Rb2CdWS4 (I-42m), (110) surface
functional: ML-r2SCAN
ionization energy: 3.23 eV

W2MnC3 (R32), (21-31) surface
functional: ML-r2SCAN
surface energy: 3.10 J/m2